Predictions of a model fitted to DFT (not simulated directly):

Na2P(SO4)F3 [Cmce, no. 64] / ML-r2SCAN shifted to the HSE06 gap / n∞ 1.459